Neural-network predictions for real and hypothetical materials (not first-principles results):

Ag2SeO3 [P21/c] by ML-r2SCAN -> predicted direct gap Eg^dir 2.37 eV
As2Ca2O7 [#2] by ML-HSE06 -> predicted direct gap Eg^dir 5.54 eV
KWO2(PO4) [P21/c] by ML-r2SCAN -> predicted direct gap Eg^dir 3.92 eV
MgTaVRh3Bi3 [Cm] by ML-SCAN -> predicted direct gap Eg^dir 0.70 eV